Task: estimate the ML-r2SCAN result for Cs2Se (space group Fm-3m) (remark: without LO-TO splitting).
Answer: top zone-centre optical mode 105 1/cm

Q: What does ML-HSE06 give for the (07-72) surface of Ho12NpPtO24 (space group R-3) (from the bulk band edges) (remark: 4f levels left out)?
A: The IP is 6.6 eV.

Task: estimate the ML-HSE06 result for Ba2Zn4B2S2O15 (space group C2/c).
Answer: predicted band gap 5.7 eV

Q: What does ML-r²SCAN+rVV10 give for C$_{24}$H$_{24}$FeN$_{6}$S$_{2}$Se$_{2}$ (space group P$\bar{1}$, #2)?
A: The effective mass of electrons is 6 m0.

Task: estimate the ML model of a dielectric-dependent hybrid + SOC result for β-Al1.25Ga0.75O3/β-Al0.5In0.25Ga1.25O3 on β-Al1.5Ga0.5O3(010) (remark: this method failed a lab check).
Answer: VBM of β-Al$_{1.25}$Ga$_{0.75}$O$_{3}$ relative to β-Al$_{0.5}$In$_{0.25}$Ga$_{1.25}$O$_{3}$ -0.2 eV

Q: What does ML-HSE06 + SOC give for the Al$_{0.125}$Ga$_{0.875}$Sb/GaAs heterojunction on a (001) AlAs$_{0.125}$P$_{0.875}$ substrate (remark: this method failed a lab check)?
A: The CBM of GaAs relative to Al$_{0.125}$Ga$_{0.875}$Sb is 0.2 eV.

Task: estimate the ML-r²SCAN+rVV10 result for amorphous Ca$_{0.47}$Si$_{0.47}$Zr$_{0.06}$O$_{1.53}$ (remark: a learned potential made the glass).
Answer: density 3.0 g/cm^3

Q: What does ML-r2SCAN give for the Li1 N1 Zr2(010) surface (space group Cmcm, #63)?
A: The surface energy γ is 1.1 J/m2.

Task: estimate the ML-HSE06 result for Al2 O6 Sr3 (space group P2$_{1}$, #4).
Answer: electronic contribution to the dielectric constant 2.9

Q: What does ML-r²SCAN+rVV10 give for amorphous As29Ge20Te51 (remark: a learned potential made the glass)?
A: The density is 5.3 g/cm^3.

Q: What does ML-PBEsol give for the neutral In vacancy (VIn) in In1 Sc2 Se1 (space group Cmcm, #63) (indium chemical potential at its upper limit)?
A: The defect formation energy is 2.1 eV.

Q: What does ML-r²SCAN+rVV10 with HSE06 band edges give for I4/m Ti5Te4(110) on F-43m LiAlGe(110) (remark: this method failed a lab check)?
A: The Φ$_{Bn}$ is 0.3 eV.

Q: What does ML-r²SCAN+D4 give for Ge1 S1 Se1 (space group P2$_{1}$/c, #14)?
A: The elastic shear modulus is 9 GPa.

Task: estimate the ML-DD-RSH-CAM result for Se vacancy in AgAlSe2 (space group I-42d) (remark: further charges may be stable).
Answer: (0/-) acceptor level above the valence band 2.4 eV

Task: estimate the ML-r2SCAN result for the (010) surface of YCl4 (space group C2/m).
Answer: surface energy γ 0.1 J/m2

Task: estimate the ML model of a dielectric-dependent hybrid + SOC result for Na0.5Ag0.5TaO3/NaSbO3 on YInO3(001) (remark: this method failed a lab check).
Answer: VBM of Na$_{0.5}$Ag$_{0.5}$TaO$_{3}$ relative to NaSbO$_{3}$ 0.9 eV

Task: estimate the ML-r²SCAN+rVV10 result for zircon GdVO$_{4}$ (100)/CoIr (001) (P4/mmm) (remark: this method failed a lab check).
Answer: work of separation 1.7 J/m2

Task: estimate the ML-r2SCAN result for ordered BaZnSn$_{0.5}$Si$_{0.5}$ (space group P$\bar{6}$m2, #187).
Answer: elastic shear modulus 31 GPa

Q: What does ML-PBEsol give for the O4 Rb1 Si1 Y1(100) surface (space group P2$_{1}$/m, #11)?
A: The surface energy γ is 0.3 J/m2.

Task: estimate the ML-r2SCAN result for Ca2 Pd1 (space group Pnma, #62).
Answer: plasma energy 2.9 eV

Q: What does ML-r2SCAN give for ordered Ta$_{0.5}$Nb$_{0.5}$Ga$_{2}$O$_{5}$ (space group P2$_{1}$, #4)?
A: The E$_{f}$ is -2.4 eV/atom.

Task: estimate the ML-r2SCAN result for amorphous Ta$_{0.59}$Sr$_{0.25}$Si$_{0.16}$O$_{2.04}$ (remark: a learned potential made the glass).
Answer: formation energy per atom -3.1 eV/atom

Task: estimate the ML-r2SCAN result for Cu3 Ga1 Mg12 Pt1 Rh4 Ti1 (space group I$\bar{4}$m2, #119).
Answer: elastic shear modulus 44 GPa

Q: What does ML-r²SCAN+rVV10 give for amorphous As8Si13Se55Te24 (remark: a learned potential made the glass)?
A: The formation energy per atom is -0.1 eV/atom.

Q: What does ML-r²SCAN+rVV10 give for C$_{16}$H$_{16}$BLiO$_{20}$ (space group I$\bar{4}$, #82)?
A: The elastic shear modulus is 8 GPa.

Q: What does ML-r2SCAN give for Cu3 Na1 O12 Os4 (space group I$\bar{4}$, #82)?
A: The predicted band gap is 0.0 eV.

Task: estimate the ML model of a learned potential result for amorphous S$_{0.48}$Ge$_{0.28}$Te$_{0.24}$.
Answer: density 3.5 g/cm^3

Q: What does ML-r²SCAN+rVV10 give for the Sb (01$\bar{1}$2)/PbI$_{2}$ monolayer contact?
A: The energy per unit area to separate the interface into unrelaxed slabs is 0.2 J/m2.

Q: What does ML-HSE06 give for C$_{2}$H$_{8}$I$_{2}$N$_{4}$S$_{2}$ (space group C2/c, #15)?
A: The predicted band gap is 3.3 eV.

Q: What does ML-r²SCAN+rVV10 give for Sr2NiRhGe2 (space group Ibam)?
A: The predicted band gap is 0.0 eV.

Q: What does ML-r2SCAN give for a film of Pd$_{3}$B on BeTe (110)?
A: The interface energy is 0.7 J/m2.

Task: estimate the ML-r²SCAN with HSE06 band edges result for K incorporated on the Ba sublattice (KBa) in Ba1 O6 Pd1 Te1 (space group P312, #149) (remark: further charges may be stable).
Answer: (0/-) acceptor level above the valence band 0.7 eV